{"formula": "AlGaN₂ (101̄0)/LaZn₄ interface", "xc": "ML-r2SCAN with HSE06 band edges", "remark": "this method failed a lab check", "n-type SBH [eV]": 1.9}
{"formula": "ZnO (101̄0)/Cu₂As interface", "xc": "ML-r2SCAN with HSE06 band edges", "remark": "this method failed a lab check", "n-type SBH [eV]": 0.2}
{"formula": "InAs (100)/ScPt interface", "xc": "ML-r2SCAN with HSE06 band edges", "remark": "this method failed a lab check", "n-type SBH [eV]": -0.6}
{"formula": "InGaAs₂ (001)/Ta₂Ni interface", "xc": "ML-r2SCAN with HSE06 band edges", "remark": "this method failed a lab check", "n-type SBH [eV]": 0.0}
{"formula": "LaGa2 on AlSb(001)", "xc": "ML-r2SCAN with HSE06 band edges", "remark": "this method failed a lab check", "n-type SBH [eV]": 0.6}
{"formula": "PdCu3 on H-terminated diamond(001)", "xc": "ML-r2SCAN with HSE06 band edges", "remark": "this method failed a lab check", "n-type SBH [eV]": 4.9}
{"formula": "O-terminated diamond (110)/Ni₅Ga₃ interface", "xc": "ML-r2SCAN with HSE06 band edges", "remark": "this method failed a lab check", "n-type SBH [eV]": 3.7}
{"formula": "4H-SiC (0001̄)/RhO₂ interface", "xc": "ML-r2SCAN with HSE06 band edges", "remark": "this method failed a lab check", "n-type SBH [eV]": 2.1}